Machine-learning estimates, not calculations

AlAs, S(As) diffusing via V(As) carrying total charge 0, zinc-blende by ML-predicted HSE06 -> diffusion barrier 2.6 eV
Ge-I, Be interstitial next to an extra, interstitial O atom by ML-estimated HSE06 (remark: shallow levels aren't counted) -> +2/0 charge-state transition energy above the VBM 0.34 eV
α-quartz SiO2, Ag_Si substitutional defect and the F interstitial side by side by ML-estimated HSE06 -> binding energy of the -1 complex 1.65 eV
monoclinic ZrO2, N interstitial, q = +5 by surrogate HSE06 -> kinetic barrier to long-range diffusion 1.54 eV